Predictions of a model fitted to DFT for real and hypothetical materials (not simulated directly).

[ML-r2SCAN+rVV10] Fm-3m NaBr(110) on P-43m Cu3NbS4(110) (remark: this method failed a lab check): interfacial work of separation = 0.6 J/m^2
[ML-r2SCAN+rVV10] Ni3N(10-11) on top of PtS(101) (remark: this method failed a lab check): interfacial work of separation = 2.6 J/m^2
[ML-r2SCAN+rVV10] CaF2(111) on top of BaAu2O4(110), lattice match 2 (remark: this method failed a lab check): interfacial work of separation = 0.8 J/m^2
[ML-r2SCAN+rVV10] RbSmO2(10-14) on top of InGaO3(0001) (remark: this method failed a lab check): interfacial work of separation = 1.1 J/m^2
[ML-r2SCAN+rVV10] Cu(100) on top of KAgO(110) (remark: this method failed a lab check): interfacial work of separation = 0.8 J/m^2
[ML-r2SCAN+rVV10] TiO(001) on top of CdTe(111)B, lattice match 3 (remark: this method failed a lab check): interfacial work of separation = 1.5 J/m^2
[ML-r2SCAN+rVV10] NaCl(110) on top of Ru5Si3(010) (remark: this method failed a lab check): interfacial work of separation = 0.8 J/m^2
[ML-r2SCAN+rVV10] Zn3Mo2O9(001) on top of NaF(100) (remark: this method failed a lab check): interfacial work of separation = 0.5 J/m^2
[ML-r2SCAN+rVV10] BaAu2O4(110) on top of InTaO4(010) (remark: this method failed a lab check): interfacial work of separation = 1.5 J/m^2
[ML-r2SCAN+rVV10] ScAlO3(100) on top of SnO2(101) (remark: this method failed a lab check): interfacial work of separation = 2.4 J/m^2
[ML-r2SCAN+rVV10] MgCl2(0001) on top of SeO2(100) (remark: this method failed a lab check): interfacial work of separation = 0.1 J/m^2
[ML-r2SCAN+rVV10] LiOH(001) on top of Ca3VN3(100) (remark: this method failed a lab check): interfacial work of separation = 0.8 J/m^2